Output of a DFT surrogate for possibly hypothetical materials (not calculations).

According to ML-DFT (r2SCAN), neutral Va_N in Sc₈Hf₇N₆ in #166 (under nitrogen-rich conditions) has a defect formation enthalpy ΔH_f of 4.56 eV.
At the ML-r²SCAN+rVV10 level, neutral Va_Ga in InGa₃S₅ in #4 (under gallium-rich conditions) shows a defect formation enthalpy ΔH_f of 3.25 eV.